Output of a DFT surrogate for possibly hypothetical materials (not first-principles results):

- MgHf2In (space group P4/mmm): ML-r2SCAN 44 component of the elastic stiffness tensor in Voigt notation 72.2 GPa
- Dy5YS6 (space group P-31m): ML-r2SCAN spectral width of the hyperbolic regime 0.000 eV
- Au2BiAsTe2 (space group P1): ML-r2SCAN+rVV10 net spin moment 0.000 μB per atom
- Ba2PtH6 (space group Cmce), H vacancy: ML-HSE06 (remark: further charges may be stable) (+1/0) donor level below the conduction band 0.76 eV
- Cr(110) on Si3N4(10−10) (α-silicon nitride structure): ML-r2SCAN+rVV10 (remark: this method failed a lab check) Young contact angle θ_Y 88 °
- Pb11ZnSn4Se16 (space group Cm): ML-HSEsol atomic volume 27.5 Å³/atom
- MoCu2 (space group Immm): ML-r2SCAN ε_2^inter(5 eV) 9.0
- NpV2O7 (space group Pa-3): ML-r2SCAN+U S-wave velocity V_S 2.55 km s⁻¹
- SrPd2Ge2 (space group I4/mmm): ML-r2SCAN maximum plasma frequency 5.72 eV
- RbNaB2O4 (space group Pnma), at 300 K: ML-r2SCAN+rVV10 frequency below which phonons contribute 50% of κ_L 61.8 cm⁻¹
- HgMg3Se4 (space group Pmn2_1), selenium on the magnesium site, in the growth that favours it most: ML-r2SCAN+rVV10 with HSE06 band edges (remark: further charges may be stable) E_form at the VBM (q = +1) 0.78 eV
- Mg4CrRh5 (space group P4/mmm): ML-r2SCAN d ln μ/d ln V of the magnetic moment μ 0.90
- TaAs2(100)/SrHfO3(010) interface: ML-r2SCAN+rVV10 with HSE06 band edges (remark: this method failed a lab check) E_F − E_v at the interface 3.39 eV
- MnFe2In (space group I4/mmm): ML-r2SCAN 12 component of the elastic stiffness tensor in Voigt notation 92 GPa
- (001)-oriented UGa2Se3O12 surface (space group P2_1/c), from the bulk band edges: ML-r2SCAN conduction band minimum below the vacuum level 4.75 eV
- Li4Mg3Co2Hg2Au (space group Fm-3m): ML-r2SCAN reflectivity for light of wavelength 650 nm 69.6 %